ScCu₆Al (No. 200)
functional: ML-r2SCAN meta-GGA
shear modulus: 49.0 GPa

As₂S₃(010) contacted by PrMg₂(110)
functional: ML-r2SCAN+rVV10 with HSE06 band edges
remark: this method failed a lab check; 4f levels left out
electron barrier: 1.25 eV

Sr₂Ca₆Pd (311) surface (No. 225)
functional: an ML model of the study of adsorption in HSE06+D4 (starting from r2SCAN+rVV10's structures)
adsorption energy of O by HSE06+D4: -3.00 eV

La₅Au₂Bi₃As₂ (001) surface (No. 139)
functional: ML-RPBE
adsorption energy of N by RPBE: 0.64 eV

WNiGe (No. 62), neutral tungsten vacancy defect, W-rich
functional: ML-r2SCAN meta-GGA
formation energy: 0.13 eV

Al₃BO₃N₂ (No. 47)
functional: ML-r2SCAN meta-GGA
bulk modulus: 231 GPa

C (P63/mmc), dilute Co solute
functional: ML-r2SCAN+rVV10
heat of solution from its element: 5.32 eV

GaSbO4 (P-1)
functional: ML-r2SCAN meta-GGA
static dielectric constant: 12.3